Rb4Sn4PtS7 (P21/m) (at 300 K) was studied in ML-r2SCAN, where its median group speed of heat-conducting phonon modes equals 1.5 km s⁻¹.

zinc(II) fluoride (ZnF2) (Fm-3m) (calculated at 300 K) was studied in ML-r2SCAN, where its median group speed of heat-conducting phonon modes equals 3.0 km s⁻¹.

Tb3Ti3Ag2O9F7 (Ibca) (at 300 K) was studied in ML-r2SCAN, where its median group speed of heat-conducting phonon modes equals 2.4 km s⁻¹.

Within ML-r2SCAN, Y4Al2H24IrPt (R3m) (calculated at 300 K) is found to have a median group speed of heat-conducting phonon modes of 2.5 km s⁻¹.

Within ML-r2SCAN, SrScAsO (P63mc) (at 300 K) is found to have a median group speed of heat-conducting phonon modes of 2.5 km s⁻¹.

Ba2Mn2OS2F2 (I4/mmm) (calculated at 300 K) was studied in ML-r2SCAN, where its median group speed of heat-conducting phonon modes equals 2.4 km s⁻¹.

NaAgSiF6 (P2_12_12_1) (calculated at 300 K) was studied in ML-r2SCAN, where its median group speed of heat-conducting phonon modes equals 1.6 km s⁻¹.

Ta6Ti5CuMo3O29 (I-4m2) (calculated at 300 K) was studied in ML-r2SCAN+U, where its median group speed of heat-conducting phonon modes equals 3.0 km s⁻¹.

CsEuSnSe4 (I4/mmm) (calculated at 300 K) was studied in ML-r2SCAN+rVV10, where its median group speed of heat-conducting phonon modes equals 1.4 km s⁻¹.

Within ML-r2SCAN, K2NaNpO4 (P2/m) (calculated at 300 K) is found to have a median group speed of heat-conducting phonon modes of 2.5 km s⁻¹.

Within ML-r2SCAN+rVV10, CdGa2Si3Te5Se3 (R-3m) (at 300 K) is found to have a median group speed of heat-conducting phonon modes of 1.7 km s⁻¹.

Within ML-r2SCAN+rVV10, potassium hexabromoselenate(IV) (K2SeBr6) (Fm-3m) (calculated at 300 K) is found to have a median group speed of heat-conducting phonon modes of 1.5 km s⁻¹.